## K3Ba3As2P [P-62m]
ML-r2SCAN+rVV10 results
electron density of states mass: 0.35 m_e